# Values estimated by a neural network

Crystal & Space group & Case & Theory & Remark & Trap level Et − Ev (+/0) [eV] \\
\hline
tetragonal K5AgO2Te & P4/mmm & K antisite on the Ag site & ML-DD-RSH-CAM & further charges may be stable & 1.71 \\
Ba4Ti3O10 & Fmm2 & La on Ba's site & ML-DFT-HSE06 & further charges may be stable & 3.64 \\
cubic ordered AlSb0.25As0.75 & P-43m & Sb-site Ti & ML-DD-RSH-CAM & further charges may be stable & 0.21 \\
Dy2PdGeO6 & P42/mnm & Pd vacancy & ML-r²SCAN with HSE06 band edges & further charges may be stable; 4f levels left out & 0.46 \\
monoclinic NaGdAs2O7 & C2 & O vacancy & ML-DFT-HSE06 & further charges may be stable & 2.04 \\
YScWO6 & P-31c & N on O's site & ML-DFT-HSE06 & further charges may be stable & 1.96 \\
ZrTiO4 & P2/c & Cl on O's site & ML-DFT-HSE06 & further charges may be stable & 4.00 \\
La2CuGaSe5 & Cmc21 & Si on Ga's site & ML-DD-RSH-CAM & further charges may be stable & 1.56 \\